Surrogate-model predictions

4H-SiC, Ta substituting for C as a nearest neighbour of the S-on-Si substitution / surrogate HSE06 / pair binding energy for a Fermi level at mid-gap 0.52 eV